Formula, Symmetry, Case, Theory, Remark, Result
Ra2LaMoO6, C2/m, -, ML-r²SCAN+U, -, incompressibility K 123 GPa
orthorhombic SrGa2Te4(010)/rhombohedral Al6Ge5(11-20) interface, -, -, ML-r²SCAN+rVV10, -, shortest nearest-neighbour distance across the interface 2.7 angstrom
LaCoIrSi2, I-4m2, -, ML-DFT (r2SCAN), -, magnetic moment per atom 0.00 μB per atom
Sc2NSb, R-3m, -, ML-DFT (r2SCAN), -, cohesive energy including spin-orbit coupling 5.3 eV/atom
K2MoH6, I4/m, -, ML-r²SCAN+U+rVV10 shifted to the HSE06 gap, -, refractive index nc at 589 nm 2.0
CaPbBi2Te5, P3m1, -, ML-DFT (r2SCAN), -, magnetic moment per atom 0.00 μB per atom
Cs10Na3Be6ZnH27, R-3, -, ML-hybrid DFT (HSE06), -, estimated direct band gap with SOC 4.9 eV
La3AlN, C2/m, -, ML-DFT (r2SCAN), -, reflectivity (550 nm) 54 %
Y2Zn3In3, Pmmm, -, ML-DFT (r2SCAN), -, product of bulk resistivity and mean free path (ρ0λ) along the optimal axis 13 ×10⁻¹⁶ Ω m²
Be2MgSnO4, I-42m, "magnesium-on-beryllium antisite defect (Mg_Be), under the most favorable growth conditions for the defect", ML-r²SCAN with HSE06 band edges, further charges may be stable, formation energy at the VBM for charge state 0 0.3 eV
CsSr3AcTh3S11, Pnma, -, ML-r²SCAN+rVV10 shifted to the HSE06 gap, -, estimated absorption edge offset above Eg 0.53 eV
La6Ti7Au2S9, Amm2, -, ML-DFT (r2SCAN), -, product of bulk resistivity and mean free path (ρ0λ) along the optimal axis 27 ×10⁻¹⁶ Ω m²